ML estimates for real and hypothetical materials (not first-principles results):

Crystal  Space group  Method  Free-carrier plasma frequency [eV]
CuYPdO  P4mm  ML-DFT-r2SCAN  3.5
In4PtRhSc2  Amm2  ML-DFT-r2SCAN  4.0
PtMo3B3  Cmcm  ML-DFT-r2SCAN  3.8
Ru4ZrGe3  P-6m2  ML-DFT-r2SCAN  3.6